These calculated values have been blurred a little, so none is exact

monoclinic HfO2, N on O's site next to S on O's site by approximate HSE06 (remark: the host may rearrange around N_O–S_O(+3); a level of N_O–S_O may be missing) -> ε(+3/+1) above the valence band maximum 1.58 eV
cubic diamond (C), V_C-V_C pair by approximate HSE06 -> transition level above valence band (-1/-2) 2.83 eV